# Properties predicted by machine learning for known or invented materials

We ran ML-r2SCAN+rVV10 on the (100) facet of TiSb2 (Pnma, #62) and found that its surface energy is 0.98 J/m².
We ran ML-r2SCAN on the (001) facet of Ti3Ta2Pd (P4/mmm, #123) and found that its surface energy is 1.84 J/m².
When the (011) facet of CsHg4Au5Se12 (P1, #1) is calculated with ML-r2SCAN+rVV10, the surface energy is 0.35 J/m².
When the (100) facet of Ag2In8As7Te3 (C2, #5) is calculated with ML-r2SCAN, the surface energy is 0.45 J/m².